# ML estimates for possibly hypothetical materials (not first-principles results)

compound  symmetry  system  method  remark  result
Nb₂Zn₁₃Ni₃Ir₁₈  No. 123  -  ML-r2SCAN  -  interband contribution to ε_2 at 5 eV 7.73
NaYO₂ (sodium yttrium oxide)  No. 141  at 300 K  ML-r2SCAN  -  percentage contribution of four-phonon processes to the scattering of heat-carrying phonons 15.9
Ru₃Cu  No. 166  -  ML-r2SCAN  probably metallic, and in good metals electrons carry most of the heat  lower limit of lattice thermal conductivity 1.32 W/(m K)
MgAu₅In₂  No. 44  -  ML-r2SCAN  -  ρ × λ (best axis) 11.1 ×10⁻¹⁶ Ω m²
La₅Li₄Rh₄  No. 87  -  ML-r2SCAN  -  T_lum (film thickness 10 nm) 23.1 %
Hf₈PtPd₃  No. 123  -  ML-r2SCAN  -  interband contribution to ε_2 at 1.25 eV 25.3
Sr₂₄RuMo₇O₄₈  No. 2  -  ML-r2SCAN  -  μ_0M_s 0.026 T
La₃Ge₆N₁₁  No. 100  -  ML-r2SCAN  -  splitting between the lowest and second-lowest conduction bands 0.06 eV
V₄Cr₃Ir  No. 227  -  ML-r2SCAN  probably metallic, and in good metals electrons carry most of the heat  lower limit of lattice thermal conductivity 1.31 W/(m K)
Y₃AlTiO₇  No. 4  -  ML-r2SCAN  -  estimated minimum vertical gap between the valence and conduction bands 0.80 eV
TbC4NH5S2  P-1  -  ML-r²SCAN+rVV10  -  maximum phonon frequency 3409 1/cm
C₆H₃ClF₃NO  No. 14  -  ML-r²SCAN+rVV10 shifted to the HSE06 gap  -  direct-transition absorption coefficient α(589 nm) 0.0 per μm
Ho3YO6  Cm  -  ML-r2SCAN  -  shear wave velocity 2.99 km s⁻¹
Ca₅P₂  No. 141  -  ML-r2SCAN  -  cohesion energy 3.39 eV/atom
ZrVB₄  No. 71  -  ML-r2SCAN  -  figure of merit ρ_0λ 12.4 ×10⁻¹⁶ Ω m²
Ni3Mo2N4  P2/m  -  ML-r2SCAN  -  C12 170 GPa
Fe₅CoZn₆  No. 10  -  ML-r2SCAN  -  magnetization M 1.229 μB per atom
Sb₂AsS₂(201̄) on top of CaTe(100)  -  -  ML-r²SCAN+rVV10  -  interfacial dipole shift 0.15 eV
ZnSnSiO₅  No. 62  -  ML-r²SCAN+rVV10  -  splitting between the lowest and second-lowest conduction bands 1.56 eV
Sc₂CoN  No. 38  -  ML-r2SCAN  -  P-wave velocity V_P 6.98 km s⁻¹
Li₂AcAlS₄  No. 40  -  ML-HSE06  -  theoretical density 3.75 g/cm3
Ba₆CoCu₆Ni₂Cl₆O₆  No. 1  -  ML-HSE06  -  linear birefringence 0.099
CsBiP2Se7  P21/c  -  ML-r²SCAN+rVV10  -  electron DOS effective mass 1.72 m0
Y₂Au₅Zn₅  No. 47  -  ML-r2SCAN  -  average volume per atom 18.2 Å^3/atom